Properties predicted by machine learning for possibly hypothetical materials (not calculations).

Calculations on a film of cubic potassium oxide (111) on fcc copper(111) with ML-r2SCAN+rVV10 (remark: this method failed a lab check) yield an interfacial work of separation of 0.57 J m⁻².

Calculations on a film of cubic cobalt(II) oxide (100) on pyroxene-type BiGaO3(001) with ML-r2SCAN+rVV10 (remark: this method failed a lab check) yield an interfacial work of separation of 0.96 J m⁻².

Calculations on a film of cubic sodium bromide (100) on perovskite potassium tantalate (110) with ML-r2SCAN+rVV10 (remark: this method failed a lab check) yield an interfacial work of separation of 0.44 J m⁻².

Calculations on a film of rhombohedral indium monoselenide (0001) on perovskite calcium stannate (010) with ML-r2SCAN+rVV10 (remark: this method failed a lab check) yield an interfacial work of separation of 0.41 J m⁻².

Calculations on a film of cubic aluminum arsenide (100) on cubic MgAg(111) with ML-r2SCAN+rVV10 (remark: this method failed a lab check) yield an interfacial work of separation of 1.77 J m⁻².

With ML-r2SCAN+rVV10, we obtain for C2/m CuAl(001) on P63mc ZnO(11-20) (remark: this method failed a lab check) an interfacial work of separation of 1.99 J m⁻².

Calculations on a film of monoclinic CuAl(10-1) on cubic lithium antimonide (111), fit 2 with ML-r2SCAN+rVV10 (remark: this method failed a lab check) yield an interfacial work of separation of 1.32 J m⁻².

With ML-r2SCAN+rVV10, we obtain for a film of rutile ruthenium dioxide (101) on tetragonal InGaSb2(001) [zincblende (100)] (remark: this method failed a lab check) an interfacial work of separation of 1.10 J m⁻².